Machine-learning estimates, not calculations

1. zinc-blende BAs, F_As-Ni_B pair: ML-HSE06 pair binding energy (F_As(-1) + Ni_B(-1) → F_As–Ni_B(-2)) 1.39 eV
2. MgO (space group Fm-3m), Ga_Mg-Sc_Mg pair: ML-HSE06 complex binding energy, Ga_Mg(-1) + Sc_Mg(+1) → Ga_Mg–Sc_Mg(0) 0.68 eV
3. wurtzite ZnO, nearest-neighbour pair of a single Hf atom replacing Zn and the Cu interstitial: ML-HSE06 reaction energy gain for Hf_Zn(+2) + Cu_i(+1) + 2 e⁻ → Hf_Zn–Cu_i(+1) -0.48 eV
4. zinc-blende CdTe, Be on the Cd sublattice directly beside Se on the Te sublattice: ML-estimated HSE06 association energy for Be_Cd(0) + Se_Te(0) → Be_Cd–Se_Te(0) -0.08 eV
5. alpha-Al2O3 (space group R-3c), 1NN complex of an empty Al lattice site with an interstitial Fe atom: estimated HSE06 binding energy of the pair in charge state -1 4.22 eV
6. α-quartz GeO2 (space group P3121), Al_Ge-Si_Ge complex: estimated HSE06 binding energy (positive if they attract) (Al_Ge(+1) + Si_Ge(0) → Al_Ge–Si_Ge(+1)) 0.24 eV
7. monoclinic ZrO2, complex of a Hf_Zr substitution and interstitial beryllium: surrogate HSE06 binding energy associated with Hf_Zr(0) + Be_i(0) → Hf_Zr–Be_i(0) 0.05 eV
8. zinc-blende InP (space group F-43m), tin in place of one indium atom paired with a Cl_i interstitial: ML-predicted HSE06 binding energy for Sn_In(+1) + Cl_i(+1) → Sn_In–Cl_i(+2) -0.28 eV
9. α-quartz SiO2, Ga on Si's site next to Sn on Si's site: ML-predicted HSE06 pair binding energy at total charge +1 0.17 eV
10. wurtzite GaN (space group P63mc), As_Ga-Be_Ga complex: ML-predicted HSE06 binding energy (positive if they attract) (Fermi level at the valence band's top) 0.63 eV
11. HfZrO4 (space group Pc), Li at an interstitial site immediately neighbouring one La atom in place of a host Hf atom, an ordered alloy: estimated HSE06 pair binding energy for a Fermi level at the conduction band's bottom 0.33 eV
12. diamond cubic Si (space group Fd-3m), Bi substituting for Si paired with a Mn atom at an interstitial site: ML-HSE06 neutral binding energy 0.44 eV
13. germanium, Te occupying one Ge site with an interstitial N atom as its nearest neighbour: estimated HSE06 charge-conserving binding energy for Te_Ge(+2) + N_i(-1) → Te_Ge–N_i(+1) 1.09 eV
14. zircon, ZrSiO4, nearest-neighbor pair of a Cl atom at an interstitial site and Mn in place of one Si atom: estimated HSE06 neutral binding energy 1.85 eV
15. In0.5Ga0.5As, with In and Ga in alternate (001) planes (the real alloy is mostly random), Mg in place of one In atom next to Si substituting for Ga: ML-HSE06 fixed-charge binding energy for Mg_In(-1) + Si_Ga(+1) → Mg_In–Si_Ga(0) 0.27 eV
16. β-Ga2O3, P substituting for O paired with a vacant Ga site at nearest-neighbour distance: surrogate HSE06 pair binding energy at total charge +5 8.3 eV
17. sinoite (Si2N2O), substitutional Mg on the Si site and Te at a site normally held by N on neighbouring sites: ML-HSE06 energy gain upon Mg_Si(-2) + Te_N(+1) → Mg_Si–Te_N(-1) 2.28 eV
18. 3C-GaP, O on P's site next to interstitial F: ML-HSE06 binding energy of the -2 complex 0.43 eV
19. cubic BN, F_N substitution paired with F at a N site: surrogate HSE06 charge-conserving binding energy for F_N(+2) + F_N(+2) → F_N–F_N(+4) -2.46 eV
20. rhombohedral LaAlO3, complex of one Y atom in place of a host La atom and the Ga-on-Al substitution at nearest-neighbour separation: ML-predicted HSE06 neutral-state association energy 0.01 eV
21. polar orthorhombic HfO2, nearest-neighbor pair of an extra, interstitial Cr atom and substitutional Y on the Hf sublattice: surrogate HSE06 binding energy (positive if they attract) (between neutral defects) 3.65 eV
22. cubic diamond (C), O_C-Co_i pair: ML-predicted HSE06 neutral complex dissociation energy 3.8 eV
23. zinc-blende SiC, first-neighbour pair formed by Sn occupying one C site and the C vacancy: estimated HSE06 complex binding energy for total charge 0 2.36 eV
24. bixbyite In2O3, one Si atom in place of a host In atom and Be occupying one In site side by side: ML-estimated HSE06 binding energy of the complex formed via Be_In(0) + Si_In(+1) → Be_In–Si_In(+1) 0.72 eV